Estimated by a model fitted to DFT

Q: What does surrogate r2SCAN+rVV10 give for I4/mcm Ta2Si(211) on Fm-3m Au(111)?
A: The interfacial work of separation is 3.31 J/m^2.

Task: estimate the surrogate r2SCAN+rVV10 result for orthorhombic Nb3B4(001) on sulvanite-type Cu3TaTe4(110) (remark: this method failed a lab check: work of separation).
Answer: interfacial work of separation 2.15 J/m^2

Q: What does surrogate r2SCAN+rVV10 give for Pm-3m BaNbO3(100) on P-6m2 WC(11-20)?
A: The interfacial work of separation is 2.88 J/m^2.

Q: What does surrogate r2SCAN+rVV10 give for hexagonal CrSb(0001) on tetragonal Zr3GeO8(001) (remark: this method failed a lab check: work of separation)?
A: The interfacial work of separation is 1.29 J/m^2.

Q: What does surrogate r2SCAN+rVV10 give for Fd-3m TiW(111) [bcc (111)] on Fm-3m Ir2P(111)?
A: The interfacial work of separation is 6.55 J/m^2.

Q: What does surrogate r2SCAN+rVV10 give for fcc Rh(111) on trigonal Co2AlSi2(0001)?
A: The interfacial work of separation is 4.58 J/m^2.

Q: What does surrogate r2SCAN+rVV10 give for I4/mcm Ir3Si(110) on Im-3m V(110)?
A: The interfacial work of separation is 6.63 J/m^2.

Task: estimate the surrogate r2SCAN+rVV10 result for rutile RuO2(101) on hexagonal NbN(10-10).
Answer: interfacial work of separation 1.14 J/m^2

Q: What does surrogate r2SCAN+rVV10 give for B2 ErMg(110) on orthorhombic Ni2Ge(100)?
A: The interfacial work of separation is 3.19 J/m^2.

Q: What does surrogate r2SCAN+rVV10 give for tetragonal Nb3Si2(100) on tetragonal Mo5Si3(100)?
A: The interfacial work of separation is 4.31 J/m^2.

Task: estimate the surrogate r2SCAN+rVV10 result for cubic HfW2(111) on half-Heusler TmNiSb(100) (remark: this method failed a lab check: work of separation).
Answer: interfacial work of separation 3.55 J/m^2

Q: What does surrogate r2SCAN+rVV10 give for Re(0001) on LaOBr(001) (matlockite structure) (remark: this method failed a lab check: a work of adhesion's change between two substrates)?
A: The interfacial work of separation is 0.52 J/m^2.

Task: estimate the surrogate r2SCAN+rVV10 result for P213 RhSi(110) on Pm-3n Mo3Si(100).
Answer: interfacial work of separation 4.1 J/m^2

Q: What does surrogate r2SCAN+rVV10 give for hexagonal Ta5N6(0001) on orthorhombic HfSi2(010)?
A: The interfacial work of separation is 3.1 J/m^2.

Task: estimate the surrogate r2SCAN+rVV10 result for tetragonal Zn3P2(001) on tetragonal InGaP2(001) [zincblende (100)].
Answer: interfacial work of separation 1.13 J/m^2

Q: What does surrogate r2SCAN+rVV10 give for orthorhombic YSi(001) on tetragonal TiGa3(112)?
A: The interfacial work of separation is 2.04 J/m^2.

Task: estimate the surrogate r2SCAN+rVV10 result for Pm-3m KTaO3(110) on Fm-3m LiBr(100).
Answer: interfacial work of separation 0.52 J/m^2

Task: estimate the surrogate r2SCAN+rVV10 result for anti-ThCr2Si2-type Gd2BiO2(001) on CsCl-type TbZn(110).
Answer: interfacial work of separation 2.13 J/m^2

Task: estimate the surrogate r2SCAN+rVV10 result for hexagonal Cd(10-10) on CdSb-type ZnAs(010) (remark: this method failed a lab check: work of separation).
Answer: interfacial work of separation 1.03 J/m^2

Task: estimate the surrogate r2SCAN+rVV10 result for fcc Pb(100) on trigonal SrMg2N2(10-11) (remark: this method failed a lab check: work of separation).
Answer: interfacial work of separation 0.69 J/m^2

Task: estimate the surrogate r2SCAN+rVV10 result for cubic Mo3Ge(111) on tetragonal Nb4O5(201).
Answer: interfacial work of separation 2.96 J/m^2

Q: What does surrogate r2SCAN+rVV10 give for tetragonal Nb4O5(201) on Heusler Co2MnGe(111)?
A: The interfacial work of separation is 2.96 J/m^2.

Task: estimate the surrogate r2SCAN+rVV10 result for Re(0001) on B-terminated MgB2(0001) (aluminium diboride type) (remark: this method has passed no lab check, and failed one on pairs that react).
Answer: interfacial work of separation 6.03 J/m^2

Q: What does surrogate r2SCAN+rVV10 give for orthorhombic Pt2Ge3(100) on monoclinic Pt5Se4(001)?
A: The interfacial work of separation is 1.64 J/m^2.